Estimates, from a fitted model

# ML-estimated energy gap [eV]; ML-estimated Debye temperature [kelvin]
tetragonal HgGa$_2$Te$_4$ (space group I$\bar{4}$) 1.31, 178
Al$_2$NaCsSe$_4$ 3.47, 171
Ba$_2$As$_{1.2}$Er$_{0.8}$Se$_5$ 1.70, 202
As2Ca3O8 5.40, 449
Sr$_3$S$_3$BrO$_8$ 5.18, 316
Ba$_{0.7}$Pb$_{0.3}$S 2.16, 211
CuSbTe2Br 0.85, 164
Cs$_2$Sn$_3$Sb$_2$O$_{10}$ 3.30, 326